Calculated results with some random noise added

approximate HSE06 run on monoclinic HfO2 (P21/c), vacancy left by a missing O atom adjacent to Sn on the Hf sublattice finished: binding energy with pair and constituents neutral = 1.82 eV